{"compound": "Ba2N8Zr5", "space_group": "#8", "method": "ML-r²SCAN", "effective mass of holes [m0]": 1.68}
{"compound": "CsCd2GaSe4", "space_group": "Pmn21", "system": "(110) surface, from the bulk band edges", "method": "ML-HSE", "IP [eV]": 5.22}